1. NaTbGaHgBr7 [Cmce]: ML-r2SCAN+rVV10 electron band mass 1.4 m_e
2. Ag3NbO4 [C2/c]: ML-r2SCAN electron band mass 0.9 m_e